Surrogate-model predictions:

CaGa2Te4 [I-4] was studied in ML-DFT (r2SCAN), where its mean lattice thermal conductivity with one isotope of each element at 300 K by the Boltzmann equation in r2SCAN equals 0.6 W/(m K).
Er2ZrS5 [C2/m] (temperature: 300) was studied in ML-r2SCAN+rVV10, where its mean lattice thermal conductivity with one isotope of each element at 300 K by the Boltzmann equation in r2SCAN equals 5 W/(m K).
Li3Al3Se2O4 [P2_1/c] was studied in ML-r2SCAN+rVV10, where its mean lattice thermal conductivity with one isotope of each element at 300 K by the Boltzmann equation in r2SCAN equals 5 W/(m K).
Within ML-r2SCAN+rVV10, Li3LuAs2 [P-3m1] is found to have a mean lattice thermal conductivity with one isotope of each element at 300 K by the Boltzmann equation in r2SCAN of 4 W/(m K).